A fitted model's guesses for real and hypothetical materials.

We ran ML-r²SCAN with hybrid band edges on 4H-SiC with an amorphous Hf$_{0.7}$Al$_{0.3}$O$_{1.85}$ overlayer (remark: a learned potential made the glass; this method failed a lab check) and found that its electron tunneling barrier is 1.02 eV.
We ran ML-r²SCAN with hybrid band edges on amorphous Si0.8La0.2O1.9 on 4H-SiC (remark: a learned potential made the glass; this method failed a lab check) and found that its electron tunneling barrier is 2.59 eV.
We ran ML-r²SCAN with hybrid band edges on 4H-SiC with an amorphous Si$_{0.6}$Ga$_{0.4}$O$_{1.1}$N$_{0.47}$ overlayer (remark: a learned potential made the glass; this method failed a lab check) and found that its electron tunneling barrier is 0.84 eV.
When amorphous Be0.9Er0.1O1.05 on GaN is calculated with ML-r²SCAN with hybrid band edges (remark: a learned potential made the glass; this method failed a lab check; 4f levels left out), the electron tunneling barrier is 2.75 eV.
We ran ML-r²SCAN with hybrid band edges on GaN with an amorphous Ca$_{0.7}$Ge$_{0.3}$O$_{1.3}$ overlayer (remark: a learned potential made the glass; this method failed a lab check) and found that its electron tunneling barrier is 1.28 eV.
When InGaP$_{2}$ with an amorphous Pr$_{0.6}$Ti$_{0.4}$O$_{1.46}$N$_{0.16}$ overlayer is calculated with ML-r²SCAN with hybrid band edges (remark: a learned potential made the glass; this method failed a lab check; 4f levels left out), the electron tunneling barrier is 1.47 eV.
When Si$_{3}$Ge with an amorphous SiO$_{1.45}$N$_{0.36}$ overlayer is calculated with ML-r²SCAN with hybrid band edges (remark: a learned potential made the glass; this method failed a lab check), the electron tunneling barrier is 3.02 eV.
We ran ML-r²SCAN with hybrid band edges on InAs with an amorphous Al$_{0.9}$Si$_{0.1}$N$_{1.03}$ overlayer (remark: a learned potential made the glass; this method failed a lab check) and found that its electron tunneling barrier is 2.46 eV.
When InAs with an amorphous La$_{0.7}$Si$_{0.3}$O$_{1.65}$ overlayer is calculated with ML-r²SCAN with hybrid band edges (remark: a learned potential made the glass; this method failed a lab check), the electron tunneling barrier is 3.80 eV.
We ran ML-r²SCAN with hybrid band edges on amorphous Y0.7Si0.3O1.41N0.16 on InSb (remark: a learned potential made the glass; this method failed a lab check) and found that its electron tunneling barrier is 3.38 eV.
We ran ML-r²SCAN with hybrid band edges on GaN with an amorphous BN overlayer (remark: a learned potential made the glass; this method failed a lab check) and found that its electron tunneling barrier is 3.18 eV.
When SiGe with an amorphous Tb$_{0.7}$Ti$_{0.3}$O$_{1.65}$ overlayer is calculated with ML-r²SCAN with hybrid band edges (remark: a learned potential made the glass; this method failed a lab check; 4f levels left out), the electron tunneling barrier is 1.72 eV.
When GaN with an amorphous Si$_{0.9}$Er$_{0.1}$O$_{1.95}$ overlayer is calculated with ML-r²SCAN with hybrid band edges (remark: a learned potential made the glass; this method failed a lab check; 4f levels left out), the electron tunneling barrier is 3.79 eV.
When amorphous Tm0.9Ga0.1O1.5 on Ge is calculated with ML-r²SCAN with hybrid band edges (remark: a learned potential made the glass; this method failed a lab check; 4f levels left out), the electron tunneling barrier is 2.51 eV.
We ran ML-r²SCAN with hybrid band edges on amorphous Ga0.7Ta0.3O1.54N0.17 on 4H-SiC (remark: a learned potential made the glass; this method failed a lab check) and found that its electron tunneling barrier is -0.02 eV.
When GaN with an amorphous Lu$_{0.6}$La$_{0.4}$O$_{1.5}$ overlayer is calculated with ML-r²SCAN with hybrid band edges (remark: a learned potential made the glass; this method failed a lab check), the electron tunneling barrier is 1.56 eV.
When GaN with an amorphous Al$_{0.9}$Si$_{0.1}$O$_{1.33}$N$_{0.15}$ overlayer is calculated with ML-r²SCAN with hybrid band edges (remark: a learned potential made the glass; this method failed a lab check), the electron tunneling barrier is 2.59 eV.
When amorphous HfO2 on Ga2AsP is calculated with ML-r²SCAN with hybrid band edges (remark: a learned potential made the glass; this method failed a lab check), the electron tunneling barrier is 1.68 eV.
When 4H-SiC with an amorphous AcPO$_{4}$ overlayer is calculated with ML-r²SCAN with hybrid band edges (remark: a learned potential made the glass; this method failed a lab check), the electron tunneling barrier is 2.52 eV.
We ran ML-r²SCAN with hybrid band edges on GaN with an amorphous Ga$_{2}$Ti$_{2}$O$_{7}$ overlayer (remark: a learned potential made the glass; this method failed a lab check) and found that its electron tunneling barrier is 1.11 eV.
We ran ML-r²SCAN with hybrid band edges on GaSb with an amorphous Al$_{0.5}$Si$_{0.5}$N$_{1.17}$ overlayer (remark: a learned potential made the glass; this method failed a lab check) and found that its electron tunneling barrier is 1.89 eV.
We ran ML-r²SCAN with hybrid band edges on InAs with an amorphous Al$_{0.8}$Ta$_{0.2}$O$_{1.7}$ overlayer (remark: a learned potential made the glass; this method failed a lab check) and found that its electron tunneling barrier is 3.51 eV.
We ran ML-r²SCAN with hybrid band edges on Ge with an amorphous Dy$_{0.8}$Zn$_{0.2}$O$_{1.4}$ overlayer (remark: a learned potential made the glass; this method failed a lab check; 4f levels left out) and found that its electron tunneling barrier is 2.13 eV.
We ran ML-r²SCAN with hybrid band edges on SiGe with an amorphous Zr$_{0.9}$Nb$_{0.1}$S$_{1.49}$N$_{0.37}$ overlayer (remark: a learned potential made the glass; this method failed a lab check) and found that its electron tunneling barrier is 0.77 eV.